- O₄Y₂Zn (C2/m): ML-r2SCAN r2SCAN band gap without spin-orbit coupling 3.55 eV
- Si–Ca–O–N glass (38.2 at.% Si, 4.2 at.% Ca, 11.5 at.% O and 46.1 at.% N): ML-r2SCAN+rVV10 (remark: a learned potential made the glass) average cation coordination number 4.23
- spinel Lu₂MgSe₄, Seᵢ, at the allowed chemical potentials that minimize its formation energy: ML-r2SCAN+rVV10 with HSE06 band edges (remark: further charges may be stable) defect formation energy at the valence band maximum (q = -1) 3.85 eV
- AgNb2F12 (P-1), (100) surface, from the bulk band edges: ML-r2SCAN+rVV10 electron affinity (EA) 8.04 eV